{"formula": "HfSe2 (0001) with a Pt3Ge (101) overlayer", "xc": "ML-r²SCAN+rVV10 with HSE06 band edges", "remark": "this method failed a lab check", "p-type barrier height [eV]": 0.80}
{"formula": "P6/mmm NbB2(10-11) on I41/a AgTcO4(001)", "xc": "ML-r²SCAN+rVV10 with HSE06 band edges", "remark": "this method failed a lab check", "p-type barrier height [eV]": 2.28}
{"formula": "P63/mmc Ta2AlC(0001) on P63/mmc LiNbO2(0001)", "xc": "ML-r²SCAN+rVV10 with HSE06 band edges", "remark": "this method failed a lab check", "p-type barrier height [eV]": -0.02}
{"formula": "hexagonal GaN (11-20) with a ThNi2 (10-10) overlayer", "xc": "ML-r²SCAN+rVV10 with HSE06 band edges", "remark": "this method failed a lab check", "p-type barrier height [eV]": 2.13}
{"formula": "P-3m1 V2O(01-11) on P63mc GaN(10-10)", "xc": "ML-r²SCAN+rVV10 with HSE06 band edges", "remark": "this method failed a lab check", "p-type barrier height [eV]": 2.43}
{"formula": "HgF2 (100) with a ScAl3 (100) overlayer", "xc": "ML-r²SCAN+rVV10 with HSE06 band edges", "remark": "this method failed a lab check", "p-type barrier height [eV]": 2.73}
{"formula": "I4/mmm In(110) on F-43m LiZnN(100)", "xc": "ML-r²SCAN+rVV10 with HSE06 band edges", "remark": "this method failed a lab check", "p-type barrier height [eV]": 1.19}
{"formula": "HgCdO2 (11-1) with a V3Ge (110) overlayer", "xc": "ML-r²SCAN+rVV10 with HSE06 band edges", "remark": "this method failed a lab check", "p-type barrier height [eV]": 1.87}
{"formula": "TlAlF4 (001) with a Nb2AlC (0001) overlayer", "xc": "ML-r²SCAN+rVV10 with HSE06 band edges", "remark": "this method failed a lab check", "p-type barrier height [eV]": 3.39}
{"formula": "P213 CoSi(100) on P42/m PdS(001)", "xc": "ML-r²SCAN+rVV10 with HSE06 band edges", "remark": "this method failed a lab check", "p-type barrier height [eV]": 0.94}
{"formula": "Pm-3m NbRh3(111) on F-43m GaAs(110)", "xc": "ML-r²SCAN+rVV10 with HSE06 band edges", "remark": "this method failed a lab check", "p-type barrier height [eV]": 0.79}
{"formula": "LiI (100) with a Nb3Si2 (111) overlayer", "xc": "ML-r²SCAN+rVV10 with HSE06 band edges", "remark": "this method failed a lab check", "p-type barrier height [eV]": 2.84}